| compound | space group | functional | remark | predicted electronic band gap [eV] |
|---|---|---|---|---|
| Ca₂Sm₂Mn₂Se₃S₃O₂ | C2/c, No. 15 | ML-r2SCAN | 4f levels left out | 0.25 |
| Ba₂BS₆ | P2₁/c, No. 14 | ML-r²SCAN+rVV10 | - | 2.29 |
| LaGa3H12 | R-3m | ML-r2SCAN | - | 4.33 |
| LiIrGe₄ | I4/mcm, No. 140 | ML-r2SCAN | - | 0.00 |
| Ti₂Nb₃Zn₃ | P-6m2, No. 187 | ML-r2SCAN | - | 0.00 |
| CsCuThS₃ | Cmcm, No. 63 | ML-r²SCAN+rVV10 | - | 2.21 |
| Sr2W3LaMo4 | P-4m2 | ML-r2SCAN | - | 0.00 |
| C₁₃H₉NS₂ | P2₁, No. 4 | ML-r²SCAN+rVV10 | - | 2.50 |